Properties predicted by machine learning for materials that may not exist (not calculations)

| formula | space group | case | method | remark | result |
|---|---|---|---|---|---|
| HfS<sub>3</sub> | No. 63 | N<sub>S</sub> defect | ML-DD-RSH-CAM | further charges may be stable | (+/0) level relative to the valence band maximum 0.24 eV |
| tetragonal CuGaS<sub>2</sub>(110) on top of cubic TbNiSb(100) | - | - | ML-r²SCAN+rVV10 with HSE06 band edges | 4f levels left out | valence band discontinuity ΔE<sub>v</sub> (positive if higher in CuGaS<sub>2</sub>) -0.95 eV |
| a-In<sub>38</sub>S<sub>38</sub>Se<sub>24</sub> | - | - | ML-r²SCAN with HSE06's shift | a learned potential made the glass; this method failed a lab check | predicted Tauc gap 1.51 eV |
| junction between In<sub>0.3125</sub>Al<sub>0.6875</sub>As<sub>0.8125</sub>Sb<sub>0.1875</sub> and GaAs<sub>1−x</sub>Sb<sub>x</sub> (x = 0.5) on a (001) GaAs<sub>0.375</sub>Sb<sub>0.625</sub> substrate | - | - | ML-HSE06+SOC | this method failed a lab check | conduction band discontinuity ΔE<sub>c</sub> (positive if higher in GaAs<sub>0.5</sub>Sb<sub>0.5</sub>) -0.32 eV |
| amorphous 47.9SrO–19.8Y<sub>2</sub>O<sub>3</sub>–32.3SiO<sub>2</sub> (mol%) | - | - | ML-r²SCAN | a learned potential made the glass | formation energy per atom (ΔE<sub>f</sub>) -3.36 eV/atom |
| junction between K<sub>x</sub>Ag<sub>1−x</sub>TaO<sub>3</sub> (x = 0.5) and KNbO<sub>3</sub> on a (001) PbTiO<sub>3</sub> substrate | - | - | an ML model of a dielectric-dependent hybrid+SOC | this method failed a lab check | conduction band discontinuity ΔE<sub>c</sub> (positive if higher in KNbO<sub>3</sub>) -0.81 eV |
| amorphous 31.7B<sub>2</sub>O<sub>3</sub>–27Al<sub>2</sub>O<sub>3</sub>–41.3HfO<sub>2</sub> (mol%) | - | - | ML-r²SCAN+rVV10 | a learned potential made the glass | formation energy per atom (E<sub>form</sub>) -3.11 eV/atom |
| CuU3O10 | P-1 | (010) surface, from the bulk band edges | ML-HSE | - | ionization potential (IP) 7.91 eV |
| RbInHfO<sub>4</sub> | No. 12 | - | ML-r²SCAN | - | incompressibility 83 GPa |
| amorphous Fe<sub>46</sub>Ni<sub>39</sub>Hf<sub>15</sub> alloy | - | - | ML-r²SCAN | a learned potential made the glass | mass density 9.83 g cm⁻³ |
| HfPd<sub>2</sub>Pt<sub>2</sub> | No. 160 | Va<sub>Pd</sub><sup>0</sup> defect, Pd-rich | ML-r²SCAN | - | energy of formation 1.24 eV |
| a-Ge<sub>69</sub>Zn<sub>12</sub>Se<sub>19</sub> | - | - | ML-r²SCAN+rVV10 | a learned potential made the glass | formation energy per atom (E<sub>form</sub>) 0.02 eV/atom |